In0.625Ga0.375As0.5P0.5/Ga0.25In0.75P heterojunction, strained to AlAs (110) by ML-HSE06+SOC → estimated bandgap of In0.625Ga0.375As0.5P0.5 1.16 eV
Al0.25Ga0.75As0.6875P0.3125/Hg0.3125Zn0.6875S0.4375Te0.5625 on GaAs(001) by ML-HSE06+SOC → estimated bandgap of Al0.25Ga0.75As0.6875P0.3125 1.86 eV
Al0.125Ga0.875As0.9375P0.0625/Hg0.5Cd0.5S on InP(001) by ML-HSE06+SOC → estimated bandgap of Al0.125Ga0.875As0.9375P0.0625 0.86 eV
Si0.125Ge0.875/In0.5625Ga0.4375As0.3125P0.6875 on AlAs(001) by ML-HSE06+SOC → estimated bandgap of Si0.125Ge0.875 0.78 eV
GaAs0.5P0.5/Al0.875Ga0.125As0.4375Sb0.5625 on Ge(110) by ML-HSE06+SOC → estimated bandgap of GaAs0.5P0.5 1.71 eV
Cd0.5Mg0.5S0.6875Te0.3125/In0.25Al0.75As0.4375Sb0.5625 on InP(110) by ML-HSE06+SOC → estimated bandgap of Cd0.5Mg0.5S0.6875Te0.3125 2.00 eV
Ge/Al0.625In0.375As heterojunction, strained to InSb (001) by ML-HSE06+SOC → estimated bandgap of Ge 0.075 eV
Ga0.9375In0.0625As/GaP0.1875As0.8125 heterojunction, strained to GaAs (001) by ML-HSE06+SOC → estimated bandgap of In0.0625Ga0.9375As 1.19 eV
MgS/Hg0.4375Zn0.5625S0.875Se0.0625Te0.0625 on GaAs(001) by ML-HSE06+SOC → estimated bandgap of MgS 4.61 eV
Ge0.96875Si0.03125/Ge heterojunction, strained to Ge (110) by ML-HSE06+SOC → estimated bandgap of Si0.03125Ge0.96875 0.73 eV
Al0.6875Ga0.3125As/In0.5625Al0.4375P on GaAs(001) by ML-HSE06+SOC → estimated bandgap of Al0.6875Ga0.3125As 1.96 eV
Ga0.5In0.5As/Al0.625Ga0.375As0.25Sb0.75 heterojunction, strained to MgSe (110) by ML-HSE06+SOC → estimated bandgap of In0.5Ga0.5As 0.57 eV